Surrogate-model predictions

compound & space group & case & theory & result \\
\hline
4H-SiC & - & silver–arsenic defect pair (Ag_Si–As_C) & ML-estimated HSE & binding energy for p-type limit, E_F = E_v (positive = bound) 0.31 eV \\
HfO2 & Pca21 & P on Hf's site next to a vacancy of O & surrogate HSE & binding energy for (P_Hf–Vac_O)^{3+} formed from P_Hf^{1+} + Vac_O^{2+} (positive = bound) 0.88 eV \\
wurtzite GaN & P63mc & fluorine–gallium defect pair (F_N–Ga_i) & ML-estimated HSE & binding energy for (F_N–Ga_i)^{0} formed from F_N^{0} + Ga_i^{1+} + e⁻ (positive = bound) 1.93 eV \\